Properties predicted by machine learning for real and hypothetical materials (not calculations)

compound	functional	interface energy [J/m²]
3C-SiC(001) covered by Nb4N5	ML-r2SCAN meta-GGA	1.34
3C-SiC(110) covered by W5Si3	ML-r2SCAN meta-GGA	2.47
TiNi2Ga on diamond(111)	ML-r2SCAN meta-GGA	3.12
SiGe(110) covered by LaIr2	ML-r2SCAN meta-GGA	-0.06